Compound & Symmetry & Case & Functional & Remark & Result \\
\hline
K$_2$Cs$_3$Sb$_{18}$Te$_{10}$P$_{12}$ & R$\bar{3}$m & - & ML-HSE06 & - & estimated electronic band gap 0.00 eV \\
TaSnGaO$_6$ & Cm & - & ML-r²SCAN & - & r2SCAN electronic dielectric constant 4.38 \\
Zn$_9$Cu$_6$Ni$_2$Ca$_2$ & R$\bar{3}$m & (02$\bar{2}$1) face & ML-r²SCAN & - & E$_{surf}$ 1.26 J/m^2 \\
Ir$_2$Co$_4$La & P4$_2$/mnm & - & ML-r²SCAN & - & estimated electronic band gap 0.00 eV \\
Sr$_2$AsGaO$_6$ & P$\bar{1}$ & - & ML-r²SCAN & - & electron band mass 0.31 m_0 \\
IrBi3Sc3YDy4 & No. 129 & - & ML-r2SCAN+rVV10 & - & bulk elastic modulus 71 GPa \\
film of KErS$_2$ (0001) [R$\bar{3}$m] on HgSe (111)A [F$\bar{4}$3m], fit 2 & - & - & ML-r2SCAN+rVV10 with HSE06 band edges & 4f levels left out & valence band offset of the film with respect to the substrate 0.22 eV \\
TiN (001)/Si$_3$N$_4$ (0001) (β-silicon nitride type) interface & - & - & ML-r2SCAN+rVV10 & this method failed a lab check & reversible work per unit area to separate the interface into two free surfaces 1.84 J/m^2 \\
junction between AgNbO$_3$ and LaAl$_{0.25}$Sc$_{0.75}$O$_3$ (substrate: Ca$_{0.5}$Pb$_{0.5}$HfO$_3$(001)) & - & - & an ML model of a dielectric-dependent hybrid+SOC & this method failed a lab check & conduction band offset of the second layer with respect to the first layer 3.21 eV \\
BaC8 & P6/mmm & - & ML-r²SCAN & - & estimated electronic band gap 0.00 eV \\
In$_2$RbCsSe$_4$ & C2/c & - & ML-HSEsol & - & estimated electronic band gap 2.59 eV \\
Al$_3$KAs$_2$Se$_2$ & P$\bar{4}$m2 & - & ML-r²SCAN & - & static dielectric constant κ 9.1 \\